ML-r2SCAN with HSE06 band edges gives a europium-on-bismuth substitution in Bi2DyO4I (P4/mmm) (remark: further charges may be stable; 4f levels left out) a transition level above valence band (0/-1) of 1.69 eV.
ML-r²SCAN predicts that Pd3Sn3Ga13In2 (P4/mmm) has an estimated band gap of 0.00 eV.
ML-r²SCAN predicts that a film of Sc5Si3 on Si(111), with interfacial Ga has an interface energy of 0.55 J/m².
ML-r2SCAN+rVV10 gives Li2PbSiTe4 (I-42m) a hole mass of 0.47 m_e.
ML-r²SCAN gives Hf3Ru on amorphous HfO2 with 4.5 O/nm² between them (remark: a learned potential made the glass) a unrelaxed work of separation of 3.79 J/m².
ML-r²SCAN gives the (10-11) surface plane of PtSb (P6_3/mmc) a surface energy of 0.70 J/m².
ML-r2SCAN+rVV10 with HSE06 band edges predicts that the interface between Ga(010) and Sr-terminated SrZrO3(101) has an electron barrier of 1.42 eV.
ML-r2SCAN+rVV10 gives the interface between CuAu(101) and HfSiO4(101) (remark: this method failed a lab check) a work of separation of 1.01 J/m².